Compound & Functional & Remark & Result \\
\hline
amorphous As27Sb12Te61 & ML-r2SCAN+D3 & a learned potential made the glass & predicted E$_{gap}$ (excl. tail states) 0.95 eV \\
amorphous Ge$_{0.06}$As$_{0.21}$Sb$_{0.05}$Te$_{0.58}$S$_{0.1}$ & ML-r2SCAN+D3 & a learned potential made the glass & predicted E$_{gap}$ (excl. tail states) 1.06 eV \\
amorphous Al$_{0.55}$Ga$_{0.29}$Sr$_{0.16}$O$_{1.42}$ & ML-HSE06 & a learned potential made the glass & predicted electronic gap counting tail states 4.75 eV \\
amorphous Ga$_{0.1}$Al$_{0.09}$Te$_{0.71}$Se$_{0.1}$ & ML-r2SCAN+D3 & a learned potential made the glass & predicted E$_{gap}$ (excl. tail states) 1.00 eV \\
amorphous Ge$_{0.1}$Si$_{0.27}$Se$_{0.63}$ & ML-r2SCAN+D3 & a learned potential made the glass & predicted E$_{gap}$ (excl. tail states) 2.14 eV \\
amorphous SiYMgO$_x$N$_y$ (Si:Y:Mg = 42:41:17, O:N = 91:9) & ML-r2SCAN & a learned potential made the glass & predicted electronic gap counting tail states 3.91 eV \\
amorphous Ga$_{0.07}$Ge$_{0.26}$Te$_{0.3}$S$_{0.37}$ & ML-HSE06 & a learned potential made the glass & predicted E$_{gap}$ (excl. tail states) 1.76 eV \\
amorphous Ti62As38 oxynitride with 24% N & ML-r2SCAN & a learned potential made the glass & predicted electronic gap counting tail states 2.05 eV \\
amorphous As$_{0.29}$Sb$_{0.09}$S$_{0.62}$ & ML-HSE06 & a learned potential made the glass & predicted E$_{gap}$ (excl. tail states) 2.55 eV \\
amorphous Ge$_{0.41}$As$_{0.22}$S$_{0.37}$ & ML-r2SCAN+D3 & a learned potential made the glass & predicted E$_{gap}$ (excl. tail states) 1.45 eV \\
amorphous Si65Y31Ti4 oxynitride with 8% N & ML-r2SCAN & a learned potential made the glass & predicted electronic gap counting tail states 3.23 eV \\
amorphous Si64Al20La16 oxide & ML-r2SCAN & a learned potential made the glass & predicted electronic gap counting tail states 4.38 eV \\